Rough figures, taken from calculations and perturbed at random

Calculations on the Ta_Hf–H_i pair in ferroelectric orthorhombic hafnium oxide with approximate HSE yield a binding energy (positive if they attract) (Ta_Hf(0) + H_i(-1) → Ta_Hf–H_i(-1)) of 0.52 eV.